Estimated by a model fitted to DFT

[ML-r²SCAN+rVV10] film of V3Sb (100) on V3Ge (111): ideal work of separation (W_sep) = 4.55 J m⁻²
[ML-r²SCAN+rVV10] Im-3m W(111) on I4/mcm CuAl2(101): ideal work of separation (W_sep) = 4.25 J m⁻²